1. Nd₂Mo₃O₁₂ (001) (Pba2): an ML model of the study of adsorption in HSE06+D4 (starting from r2SCAN's structures) H adsorption energy (HSE06+D4) 0.3 eV
2. YMn₁₂B₆ (R3̄m): ML-r2SCAN meta-GGA ħω_p 2.0 eV